Rough figures, taken from calculations and perturbed at random

approximate HSE06 gives a single Ti atom replacing Hf and substitutional Y on the Hf site side by side in HfO2 [Pca21] a position of the 0/-1 level above the VBM of 0.37 eV.

approximate HSE06 gives the Ga_Hf-Y_Hf pair in HfZrO4 [Pc] (an ordered alloy) a ε(-1/-2) referenced to the valence band edge of 1.48 eV.